Ti8FeZn2 (C2/m) was studied in ML-r2SCAN, where its reflectance dip wavelength equals 476 nm.